Surrogate-model predictions

Task: estimate the estimated HSE06 result for a Ga–vacancy defect pair (Ga(B)–V(N)) in zinc-blende BN (remark: shallow levels aren't counted).
Answer: (+3/+2) charge transition level above the VBM 0.03 eV

Q: What does ML-HSE06 give for a defect pair of Si at the N position and vanadium in an interstitial position in wurtzite AlN (P63mc) (remark: shallow levels aren't counted)?
A: The (+3/+2) charge transition level above the VBM is 0.95 eV.

Q: What does ML-predicted HSE06 give for a F–Fe defect pair (F(i)–Fe(i)) in 3C-CSi (remark: shallow levels aren't counted)?
A: The (+1/0) charge transition level above the VBM is 1.06 eV.

Q: What does surrogate HSE06 give for a defect pair of Y at the Si position and vanadium in an interstitial position in α-quartz O2Si (P3221) (remark: shallow levels aren't counted)?
A: The (+2/+1) charge transition level above the VBM is 0.52 eV.